Approximate values from a learned model (not simulated directly).

Crystal  Space group  Theory  Elastic constant (C11) [GPa]
Ir5CrMg2B2  P4/mbm  ML-r2SCAN meta-GGA  385